A fitted model's guesses for known or invented materials.

With ML-r²SCAN, we obtain for C49-TiSi2 on Ga2AsP(001) an interface energy of 0.72 J m-2.
Calculations on a FeCo2Si/Ge(100) Schottky contact with ML-r²SCAN yield an interface energy of 2.15 J m-2.